* Hf$_3$N$_2$Si in P6$_3$/mmc: ML-r2SCAN+rVV10 shear modulus 129 GPa
* monolayer arsenene on TaSe2: ML-r2SCAN+rVV10 unrelaxed work of separation 0.29 J/m²
* Ag$_2$LaPd$_8$ in C2/m: ML-r2SCAN plasma frequency 3.20 eV
* Al$_4$OTe$_5$ in R$\bar{3}$m: ML-r2SCAN+rVV10 static permittivity 14.3
* CCu$_2$S$_3$ in P3m1, one copper and one carbon atom with their lattice sites swapped, charge: 0: ML-r2SCAN energy to exchange two nearby atoms 1.88 eV
* Cd$_{14}$Se$_2$Te$_{14}$Ti in Pma2: ML-HSE06 estimated band gap 1.49 eV
* BCsF$_4$ in Pnma: ML-r2SCAN (remark: without LO-TO splitting) top optical phonon 1162 cm⁻¹
* AgPtZr in I4mm: ML-r2SCAN shear modulus 59 GPa
* HfSi$_6$TiZr$_4$(100) in P4/mmm: an ML model of the study of adsorption in HSE06 (starting from r2SCAN's structures) adsorption energy of H by HSE06 -0.59 eV
* a-Ge$_{0.3}$As$_{0.21}$Te$_{0.49}$: ML-r2SCAN+rVV10 (remark: a learned potential made the glass) Young's modulus 24.4 GPa
* junction between In$_{0.6875}$Al$_{0.0625}$Ga$_{0.25}$As and Al$_{0.4375}$Ga$_{0.5625}$As$_{0.4375}$Sb$_{0.5625}$ on InP(001): ML-HSE06+SOC (remark: this method failed a lab check) hole barrier from the first layer into the second -0.26 eV
* Li$_2$NaSb$_2$Y in P$\bar{3}$m1: ML-r2SCAN (remark: without LO-TO splitting) top optical phonon 351 cm⁻¹
* AsCdInS in R3m, Ni dopant on an In site (Ni$_\text{In}$): ML-HSE06 (remark: further charges may be stable) transition level above valence band (0/-1) 0.23 eV
* Fe$_7$O$_{25}$ReSrY$_7$ in P4$_2$/m, at a temperature of 300 K: ML-r2SCAN isotopically pure lattice thermal conductivity 3.23 W/(m K)
* Au$_2$O$_4$Sr in I4$_1$/a, Mn dopant on a Sr site (Mn$_\text{Sr}$): an ML model of the study of a defect (r2SCAN, against HSE06's band edges) (remark: further charges may be stable) defect's formation energy in mid-gap, under the growth that favours it 2.82 eV
* AgIn$_2$PSe$_2$ in I$\bar{4}$m2: ML-G0W0 with spin-orbit coupling estimated band gap 0.76 eV
* Li5MnCrGe3Br16 in P-1: ML-r2SCAN+U+rVV10 mean electron mass 3.5 electron masses
* Cr$_9$Mg$_3$Se$_{20}$ in P1, Mg vacancy diffusion, ion charge: 2, path: the easiest: ML-r2SCAN+U on a learned potential's paths migration barrier 0.99 eV
* MoIr on AlGaAs2(001): ML-r2SCAN interface energy 1.27 J/m²
* amorphous lanthanum silicon calcium oxynitride (Si/(La+Si+Ca) = 0.44, Ca/(La+Si+Ca) = 0.05, N/(N+O) = 0.2): ML-r2SCAN with HSE06's shift (remark: a learned potential made the glass; this method failed a lab check) estimated Tauc gap 4.44 eV
* Fe$_4$Si$_8$Y$_{21}$Zr$_3$ in P$\bar{6}$2m: ML-r2SCAN+rVV10 estimated band gap 0.00 eV
* junction between SiGe (Ge fraction 0.65625) and SiGe (Ge fraction 0.875) on Si(110): ML-HSE06+SOC (remark: this method failed a lab check) hole barrier from the first layer into the second -0.23 eV
* Na$_{14}$O$_{35}$Si$_2$Sr$_{21}$W in Immm, at a temperature of 300 K: ML-r2SCAN isotopically pure lattice thermal conductivity 2.47 W/(m K)
* RuAl(110) coating on Al-ended Ti$_3$AlC$_2$(0001): ML-r2SCAN+rVV10 (remark: this method failed a lab check) work of separation 3.97 J/m²